| compound | space group | case | functional | remark | result |
|---|---|---|---|---|---|
| copper containing dissolved gallium at 700 kelvin | - | - | ML-DFT (r2SCAN) | - | free energy of segregation to grain boundaries -0.2 eV |
| copper containing dissolved calcium at 450 kelvin | - | - | ML-DFT (r2SCAN) | - | free energy of segregation to grain boundaries -1.4 eV |
| amorphous SiO₂/HfO₂ with a mixed-oxide dipole layer (75% Pm, 25% Sr) | - | - | ML-DFT (r2SCAN) | a learned potential made the glass; this method failed a lab check; the HfO2 is largely crystalline | threshold shift -0.75 V |
| K0.5Ag0.5NbO3/AgNbO3 on YLuO3(001) | - | - | an ML model of a dielectric-dependent hybrid + spin-orbit coupling | this method failed a lab check | hole barrier from the first layer into the second -0.4 eV |
| amorphous Si₀.₅₃Mg₀.₃₉P₀.₀₈Ox | - | - | ML-r2SCAN+rVV10 | a learned potential made the glass | Young's modulus 82 GPa |
| Au₃InGaSn | P2₁/m, No. 11 | In_Au–Au_In double antisite, charge: 0 | ML-DFT (r2SCAN) | - | energy to exchange two nearby atoms 0.6 eV |
| Gd₂HfO₅ | Pnma, No. 62 | - | ML-HSE06, on the structure from r2SCAN+U | - | electronic permittivity 3.9 |
| Na₃LaBi₂Se₆ | P-1, No. 2 | - | ML-DFT (r2SCAN) | - | hole mass 1.0 m_e |
| CaNb on amorphous ZrO2 with 7 O/nm² between them | - | - | ML-DFT (r2SCAN) | a learned potential made the glass | unrelaxed work of separation 3.3 J/m² |
| Li₃O | Pm-3m, No. 221 | - | ML-DFT (r2SCAN) | - | estimated band gap 0.0 eV |
| Tl₂HgSiO₄ | Pmn2₁, No. 31 | V_O⁰, O-rich | ML-DFT (r2SCAN) | - | formation energy 2.7 eV |
| Rb₃Ca₃Mg₂F₁₃ | P321, No. 150 | V_F | ML-DD-RSH-CAM | further charges may be stable | transition level above valence band (0/-1) 9.3 eV |
| AmAgW₂O₈ | C2/m, No. 12 | (010) surface plane | ML-DFT (r2SCAN) | - | surface energy 0.6 J/m² |
| Mg₃Ta/a-ZrO₂ interface | - | - | ML-DFT (r2SCAN) | a learned potential made the glass | unrelaxed work of separation 2.0 J/m² |
| Ba₆N₃Se | P2₁/m, No. 11 | (100) surface plane | ML-r2SCAN+rVV10 | - | surface energy 0.4 J/m² |
| Dy₃In₃Cu₁₂Ge₄W₆ | F-43m, No. 216 | - | ML-DFT (r2SCAN) | - | plasma frequency 1.7 eV |
| Cd₈SnTe₁₀ | Pm, No. 6 | temperature: 300 | ML-r2SCAN+rVV10 | - | mean lattice thermal conductivity with one isotope of each element at 300 K by the Boltzmann equation in r2SCAN 1.6 W/(m K) |
| LiBa₄Mo₂N₇ | P2/c, No. 13 | - | ML-DFT (r2SCAN) | - | electron effective mass 1.2 electron masses |
| LaSc3Ag2 | P4/mmm | - | ML-DFT (r2SCAN) | - | plasma frequency 3.6 eV |
| CaScSn₂ | Amm2, No. 38 | - | ML-DFT (r2SCAN) | - | bulk modulus 55 GPa |
| amorphous Ba–Sb–Se (20 at.% Ba, 26 at.% Sb and 54 at.% Se) | - | - | ML-r2SCAN with HSE06's shift | a learned potential made the glass; this method failed a lab check | estimated Tauc gap 1.7 eV |
| Mn₂Ti₃Mo(AsO₄)₆ | R3, No. 146 | - | ML-hybrid DFT (HSE06) | - | estimated band gap 1.8 eV |
| MnGe4Ga | Cmmm | - | ML-DFT (PBEsol) | - | formation energy 0.0 eV per atom |
| CaWO₄(112)/trigonal Si₃N₄(10-10) interface | - | - | ML-r2SCAN+rVV10 with HSE06 band edges | - | valence offset (film less substrate) -2.7 eV |